# Neural-network predictions for known or invented materials (not first-principles results)

When S vacancy in NaYS2 [R-3m] is calculated with ML-DD-RSH-CAM (remark: further charges may be stable), the trap level Et − Ev (0/+1) is 3.33 eV. We ran ML-HSE06 on Sn on Ga's site in GaGeRu3O8 [P21] (remark: further charges may be stable) and found that its trap level Et − Ev (0/+1) is 1.53 eV. When a substitutional arsenic impurity at the tin site in orthorhombic SrCaSn [#62] is calculated with ML-r2SCAN with HSE06 band edges (remark: further charges may be stable), the trap level Et − Ev (0/+1) is 0.66 eV. When a barium-on-samarium antisite defect in orthorhombic BaSm2ZnO5 [#62] is calculated with ML-r2SCAN with HSE06 band edges (remark: further charges may be stable; 4f levels left out), the trap level Et − Ev (0/+1) is 0.37 eV. We ran ML-HSE06 on a substitutional chromium impurity at the gallium site in orthorhombic GaAlN2 [#26] (remark: further charges may be stable) and found that its trap level Et − Ev (0/+1) is 2.36 eV. When a substitutional sulfur impurity at the indium site in cubic LaAg4In [#216] is calculated with ML-r2SCAN with HSE06 band edges (remark: further charges may be stable), the trap level Et − Ev (0/+1) is 0.24 eV. When a nitrogen self-interstitial in trigonal CaBe2N2 [#164] is calculated with ML-r2SCAN with HSE06 band edges (remark: further charges may be stable), the trap level Et − Ev (0/+1) is 0.99 eV. When F on O's site in MgPt3O6 [Cmmm] is calculated with ML-r2SCAN with HSE06 band edges (remark: further charges may be stable), the trap level Et − Ev (0/+1) is 0.65 eV.